Task: estimate the ML-HSE06 + spin-orbit coupling result for In0.75Ga0.25As/In0.4375Ga0.5625Sb on GaSb(110) (remark: this method failed a lab check).
Answer: ΔEc (In₀.₄₃₇₅Ga₀.₅₆₂₅Sb relative to In₀.₇₅Ga₀.₂₅As) 0.96 eV

Q: What does ML-HSE06 + spin-orbit coupling give for the junction between ZnMgS (Zn fraction 0.0625) and Al₀.₆₂₅Ga₀.₃₇₅As₀.₈₇₅Sb₀.₁₂₅, pseudomorphic on ZnSe₀.₉₃₇₅Te₀.₀₆₂₅(110) (remark: this method failed a lab check)?
A: The ΔEc (Al₀.₆₂₅Ga₀.₃₇₅As₀.₈₇₅Sb₀.₁₂₅ relative to Zn₀.₀₆₂₅Mg₀.₉₃₇₅S) is -0.07 eV.

Q: What does ML-HSE06 + spin-orbit coupling give for Hg0.5Cd0.5Te/Zn0.0625Cd0.9375Te on Zn0.5625Mg0.4375Te(001) (remark: this method failed a lab check)?
A: The ΔEc (Zn₀.₀₆₂₅Cd₀.₉₃₇₅Te relative to Hg₀.₅Cd₀.₅Te) is 0.63 eV.

Task: estimate the ML-HSE06 + spin-orbit coupling result for InP/Zn0.125Mg0.875S0.3125Se0.6875 on InP(110) (remark: this method failed a lab check).
Answer: ΔEc (Zn₀.₁₂₅Mg₀.₈₇₅S₀.₃₁₂₅Se₀.₆₈₇₅ relative to InP) 0.63 eV

Q: What does ML-HSE06 + spin-orbit coupling give for the junction between AlAsP (P fraction 0.6875) and AlGaAs (Al fraction 0.75), pseudomorphic on AlAs(001) (remark: this method failed a lab check)?
A: The ΔEc (Al₀.₇₅Ga₀.₂₅As relative to AlAs₀.₃₁₂₅P₀.₆₈₇₅) is 0.46 eV.

Q: What does ML-HSE06 + spin-orbit coupling give for the junction between AlGaN (Al fraction 0.4375) and In₀.₃₁₂₅Al₀.₃₁₂₅Ga₀.₃₇₅N, pseudomorphic on AlN(0001) (remark: this method failed a lab check)?
A: The ΔEc (In₀.₃₁₂₅Al₀.₃₁₂₅Ga₀.₃₇₅N relative to Al₀.₄₃₇₅Ga₀.₅₆₂₅N) is -1.09 eV.

Q: What does ML-HSE06 + spin-orbit coupling give for the junction between CdS and In₀.₀₆₂₅Al₀.₃₇₅Ga₀.₅₆₂₅As₀.₁₂₅P₀.₈₇₅, pseudomorphic on MgTe(110) (remark: this method failed a lab check)?
A: The ΔEc (In₀.₀₆₂₅Al₀.₃₇₅Ga₀.₅₆₂₅As₀.₁₂₅P₀.₈₇₅ relative to CdS) is 0.08 eV.

Task: estimate the ML-HSE06 + spin-orbit coupling result for the junction between MgS and Hg₀.₃₇₅Zn₀.₃₁₂₅Cd₀.₃₁₂₅S, pseudomorphic on GaSb(110) (remark: this method failed a lab check).
Answer: ΔEc (Hg₀.₃₇₅Zn₀.₃₁₂₅Cd₀.₃₁₂₅S relative to MgS) -1.54 eV

Task: estimate the ML-HSE06 + spin-orbit coupling result for the junction between AlGaAs (Al fraction 0.3125) and GaAsP (P fraction 0.5), pseudomorphic on AlAs(001) (remark: this method failed a lab check).
Answer: ΔEc (GaAs₀.₅P₀.₅ relative to Al₀.₃₁₂₅Ga₀.₆₈₇₅As) 0.04 eV

Task: estimate the ML-HSE06 + spin-orbit coupling result for Si0.1875Ge0.8125/In0.125Al0.875As on GaSb(001) (remark: this method failed a lab check).
Answer: ΔEc (In₀.₁₂₅Al₀.₈₇₅As relative to Si₀.₁₈₇₅Ge₀.₈₁₂₅) 0.60 eV

Task: estimate the ML-HSE06 + spin-orbit coupling result for the junction between HgCdS (Hg fraction 0.0625) and Al₀.₃₁₂₅Ga₀.₆₈₇₅As₀.₃₇₅Sb₀.₆₂₅, pseudomorphic on InAs(001) (remark: this method failed a lab check).
Answer: ΔEc (Al₀.₃₁₂₅Ga₀.₆₈₇₅As₀.₃₇₅Sb₀.₆₂₅ relative to Hg₀.₀₆₂₅Cd₀.₉₃₇₅S) 0.63 eV

Task: estimate the ML-HSE06 + spin-orbit coupling result for the junction between InAlAs (In fraction 0.125) and InAlP (In fraction 0.3125), pseudomorphic on In₀.₃₇₅Al₀.₆₂₅As(001) (remark: this method failed a lab check).
Answer: ΔEc (In₀.₃₁₂₅Al₀.₆₈₇₅P relative to In₀.₁₂₅Al₀.₈₇₅As) -0.22 eV

Q: What does ML-HSE06 + spin-orbit coupling give for the junction between In₀.₈₇₅Ga₀.₁₂₅As₀.₁₂₅P₀.₈₇₅ and InGaP (In fraction 0.9375), pseudomorphic on GaAs(001) (remark: this method failed a lab check)?
A: The ΔEc (In₀.₉₃₇₅Ga₀.₀₆₂₅P relative to In₀.₈₇₅Ga₀.₁₂₅As₀.₁₂₅P₀.₈₇₅) is 0.03 eV.

Q: What does ML-HSE06 + spin-orbit coupling give for CdS0.75Te0.25/CdS0.625Se0.375 on Zn0.125Mg0.875Se(001) (remark: this method failed a lab check)?
A: The ΔEc (CdS₀.₆₂₅Se₀.₃₇₅ relative to CdS₀.₇₅Te₀.₂₅) is -0.08 eV.

Task: estimate the ML-HSE06 + spin-orbit coupling result for Al0.1875Ga0.8125N/In0.0625Al0.8125Ga0.125N on AlN(0001) (remark: this method failed a lab check).
Answer: ΔEc (In₀.₀₆₂₅Al₀.₈₁₂₅Ga₀.₁₂₅N relative to Al₀.₁₈₇₅Ga₀.₈₁₂₅N) 0.56 eV

Q: What does ML-HSE06 + spin-orbit coupling give for In0.3125Al0.375Ga0.3125As/In0.0625Ga0.9375As on In0.75Al0.25P(001) (remark: this method failed a lab check)?
A: The ΔEc (In₀.₀₆₂₅Ga₀.₉₃₇₅As relative to In₀.₃₁₂₅Al₀.₃₇₅Ga₀.₃₁₂₅As) is -0.22 eV.

Q: What does ML-HSE06 + spin-orbit coupling give for the junction between SiGe (Ge fraction 0.21875) and In₀.₂₅Ga₀.₇₅As₀.₇₅P₀.₂₅, pseudomorphic on GaAs(001) (remark: this method failed a lab check)?
A: The ΔEc (In₀.₂₅Ga₀.₇₅As₀.₇₅P₀.₂₅ relative to Si₀.₇₈₁₂₅Ge₀.₂₁₈₇₅) is 0.38 eV.

Task: estimate the ML-HSE06 + spin-orbit coupling result for the junction between In₀.₅Al₀.₃₇₅Ga₀.₁₂₅As₀.₁₂₅P₀.₈₇₅ and In₀.₅Al₀.₅As₀.₉₃₇₅Sb₀.₀₆₂₅, pseudomorphic on GaAs₀.₈₁₂₅P₀.₁₈₇₅(001) (remark: this method failed a lab check).
Answer: ΔEc (In₀.₅Al₀.₅As₀.₉₃₇₅Sb₀.₀₆₂₅ relative to In₀.₅Al₀.₃₇₅Ga₀.₁₂₅As₀.₁₂₅P₀.₈₇₅) -0.20 eV

Task: estimate the ML-HSE06 + spin-orbit coupling result for In0.875Al0.125P/In0.4375Al0.375Ga0.1875As on In0.625Al0.375As(001) (remark: this method failed a lab check).
Answer: ΔEc (In₀.₄₃₇₅Al₀.₃₇₅Ga₀.₁₈₇₅As relative to In₀.₈₇₅Al₀.₁₂₅P) -0.10 eV

Q: What does ML-HSE06 + spin-orbit coupling give for the junction between InGaAs (In fraction 0.8125) and AlSb, pseudomorphic on InAs(001) (remark: this method failed a lab check)?
A: The ΔEc (AlSb relative to In₀.₈₁₂₅Ga₀.₁₈₇₅As) is 1.35 eV.

Task: estimate the ML-HSE06 + spin-orbit coupling result for the junction between AlAsP (P fraction 0.0625) and InAlP (In fraction 0.5), pseudomorphic on GaAs(001) (remark: this method failed a lab check).
Answer: ΔEc (In₀.₅Al₀.₅P relative to AlAs₀.₉₃₇₅P₀.₀₆₂₅) 0.03 eV

Q: What does ML-HSE06 + spin-orbit coupling give for the junction between In₀.₂₅Ga₀.₇₅As₀.₇₅Sb₀.₂₅ and In₀.₅Ga₀.₅As₀.₆₂₅P₀.₃₇₅, pseudomorphic on InP(001) (remark: this method failed a lab check)?
A: The ΔEc (In₀.₅Ga₀.₅As₀.₆₂₅P₀.₃₇₅ relative to In₀.₂₅Ga₀.₇₅As₀.₇₅Sb₀.₂₅) is 0.04 eV.

Task: estimate the ML-HSE06 + spin-orbit coupling result for In0.5Ga0.5P/In0.3125Al0.6875P on InP(001) (remark: this method failed a lab check).
Answer: ΔEc (In₀.₃₁₂₅Al₀.₆₈₇₅P relative to In₀.₅Ga₀.₅P) 0.02 eV

Q: What does ML-HSE06 + spin-orbit coupling give for the junction between InAlAs (In fraction 0.75) and InAlSb (In fraction 0.0625), pseudomorphic on In₀.₁₂₅Al₀.₈₇₅Sb(110) (remark: this method failed a lab check)?
A: The ΔEc (In₀.₀₆₂₅Al₀.₉₃₇₅Sb relative to In₀.₇₅Al₀.₂₅As) is 1.41 eV.